Estimates, from a fitted model

# ML-estimated band-gap energy [electron volts]; ML-estimated Debye θ [kelvins]; ML-estimated formation energy [eV/atom]; ML-estimated static dielectric constant
AgCu<sub>2</sub>P<sub>4</sub>Ta 1.33 284 -0.27 11
CsS<sub>6</sub>Ta<sub>2</sub>Yb 0.81 186 -1.5 18
SrTe<sub>4</sub>Tm<sub>2</sub> 1.54 184 -1.7 15
NaO<sub>5</sub>SeV 2.53 355 -1.8 11
LaMnO<sub>6</sub>Se 2.68 418 -2.1 13
Be<sub>0.8</sub>Cd<sub>0.2</sub>S 4.03 477 -1.1 8
TbTaS0.6O3.4 2.86 369 -3.3 21
Sr<sub>3</sub>Sn<sub>0.64</sub>Bi<sub>2.36</sub>Se<sub>8</sub> 0.71 194 -1.1 52
Ag<sub>0.01</sub>Bi<sub>1.6</sub>Sc<sub>0.4</sub>SeS<sub>2</sub> 0.67 198 -0.68 75
Sb<sub>2</sub>Te<sub>5</sub> 0.48 152 -0.06 90
TiFe1.9Co0.1Si 0.34 663 -0.58 46
Ba<sub>1.88</sub>Ta<sub>9</sub>Ir<sub>6</sub>O<sub>32</sub> 1.77 367 -2.4 26
RbSbSe3O8 4.00 250 -1.3 11
Cu<sub>2</sub>EuGd<sub>6</sub>GeO<sub>14</sub> 2.64 375 -3.1 17
Ba0.54Sr0.46SnO3 3.66 514 -2.6 19
BaLi<sub>2</sub>SnSe<sub>0.8</sub>S<sub>3.2</sub> 2.83 258 -1.4 10